Machine-learning estimates, not calculations

The Be-on-Cu substitution immediately neighbouring Te occupying one O site in Cu2O in Pn-3m was studied in ML-HSE06, where its fixed-charge binding energy for Be_Cu(-1) + Te_O(0) → Be_Cu–Te_O(-1) equals 0.74 eV.